ML-DFT-r2SCAN gives La4RuPt2 [C2/m] a shear modulus of 17.6 GPa.
ML-r2SCAN+rVV10 predicts that amorphous Si20.5Al9.1Zr6.9O53.3N10.2 (remark: a learned potential made the glass) has a formation energy E_f of -2.78 eV per atom.
ML-DFT-r2SCAN gives amorphous Ta77Te23 oxide (remark: a learned potential made the glass) a low-frequency dielectric constant of 19.9.
ML-DFT-r2SCAN predicts that the (40-1) surface of La4Ta3V6As3Pb12O45 [Cm] has a surface formation energy of 0.67 J/m2.
ML-DFT-r2SCAN predicts that amorphous IGZO (In:Ga:Zn = 75:22:3) (remark: a learned potential made the glass) has a low-frequency dielectric constant of 15.2.
ML-r2SCAN+rVV10 with HSE06 band edges predicts that a NiSb (0001) [P6_3/mmc]/As2S3 (010) [P2_1/c] stack (remark: this method failed a lab check) has a barrier height Φ_Bn of 1.47 eV.
an ML model of a dielectric-dependent hybrid + SOC gives the SrHfO3/K0.5Ag0.5Nb0.5Sb0.5O3 heterojunction on a (001) SrHfO3 substrate (remark: this method failed a lab check) a VBM of SrHfO3 relative to K0.5Ag0.5Nb0.5Sb0.5O3 of -0.55 eV.
ML-r2SCAN+U gives Ca2ScNbO6 [I-42m] a CBM effective mass of 1.01 mₑ.
ML-DFT-r2SCAN gives Al2FeRh2Sn2 [R3m] an estimated energy gap of 0.00 eV.
ML-RPBE predicts that a (110)-oriented surface of RhCuSn4 [I4_1/amd] has an adsorption energy of atomic chlorine at the GGA-RPBE level of -0.55 eV.
ML-r2SCAN with HSE06 band edges gives Sb on B's site in B3As2P [Imm2] (in the growth that favours it most) (remark: further charges may be stable) a ΔH_f (E_F = E_VBM + E_g/2) of 3.94 eV.
ML-r2SCAN+rVV10 gives CaNd4Y4Sb4Te6 [P3m1] a compression modulus of 58 GPa.
ML-DFT-r2SCAN gives a (100)-oriented surface of PdSc3 [P2_1/m] a work function φ of 3.17 eV.
ML-DFT-HSE06 gives F on S's site in Sr6SeS5 [C2/m] (remark: further charges may be stable) a (-1/0) defect level above the top of the valence band of 3.64 eV.
ML-r2SCAN+rVV10 gives a (01-15)-oriented surface of Ba3La2O8 [R-3m] a valence band maximum below the vacuum level of 4.12 eV.
ML-r2SCAN+rVV10 gives P3121 GaAsO4(0001) on Fd-3m C(110), fit 3 (remark: this method failed a lab check) a work of separation per unit area of 1.26 J/m2.